Properties predicted by machine learning for materials that may not exist (not simulated directly).

Q: What does ML-r2SCAN+rVV10 give for amorphous (SiO2)0.786(ZnO)0.194(Ga2O3)0.02 (remark: a learned potential made the glass)?
A: The elastic modulus (E) is 62 GPa.

Task: estimate the ML-r2SCAN+rVV10 result for a Hf (0001)/ZrSi2 (001) (C49 type) stack (remark: this method failed a lab check).
Answer: separation work 3.82 J/m2

Task: estimate the ML-r2SCAN result for Na12Dy3Am2Sb3O24 (I4_1/amd, #141).
Answer: low-frequency dielectric constant 12.4

Q: What does ML-HSE06 + spin-orbit coupling give for InAs0.8125Sb0.1875/In0.125Al0.75Ga0.125As0.6875Sb0.3125 on GaSb(001) (remark: this method failed a lab check)?
A: The band offset CBM(In0.125Al0.75Ga0.125As0.6875Sb0.3125) − CBM(InAs0.8125Sb0.1875) is 1.01 eV.

Q: What does ML-r2SCAN with HSE06's shift give for amorphous (ZrO2)0.474(PbO)0.37(Al2O3)0.156 (remark: a learned potential made the glass; this method failed a lab check)?
A: The predicted E_g (Tauc) is 3.64 eV.

Q: What does ML-HSE06 give for Pd2CoAu (P4/mmm, #123)?
A: The predicted band gap E_g is 0.00 eV.

Q: What does ML-DD-RSH-CAM give for Ni on Zn's site in Zn4TeSe3 (R3m) (remark: further charges may be stable)?
A: The (0/−) charge transition level above the VBM is 1.60 eV.

Task: estimate the ML-r2SCAN+rVV10 with HSE06 band edges result for a fluorite ThO2 (110)/hexagonal Sr3GaN3 (0001) heterostructure.
Answer: band offset VBM(ThO2) − VBM(Sr3GaN3) -2.13 eV

Q: What does ML-r2SCAN+rVV10 give for Be4Ga6P2Se9S(11-20) surface (R3m, #160)?
A: The valence band maximum below the vacuum level is 5.92 eV.

Task: estimate the ML-r2SCAN result for Li2PrNdTe4 (P2/m, #10).
Answer: effective mass of electrons 0.42 m_0

Task: estimate the ML-r2SCAN result for Hf3Tl2C2 (R-3m, #166).
Answer: electron-phonon resistivity at 300 K 20.6 micro-ohm cm

Task: estimate the ML-r2SCAN with HSE06 band edges result for interstitial Au in Ca4Nb6Ni12Ge2O35 (Fm-3m) (in the growth that favours it most) (remark: further charges may be stable).
Answer: formation energy ΔE_f with the Fermi level at the center of the bandgap 5.21 eV